Learned estimates of DFT results for materials that may not exist

[ML-r2SCAN] Cr3Fe2Cu4Rh3O14 [#2]: gap slope with pressure = 4 meV/GPa
[ML-r2SCAN] Pb2O3 [#148]: estimated least direct gap slope with log volume = 2.01 eV